Machine-learning estimates, not calculations

Compound  Theory  Interface separation energy [J m⁻²]
hexagonal Be(0001)/CaF2-type NiSi$_{2}$(111) junction  estimated r2SCAN+rVV10  2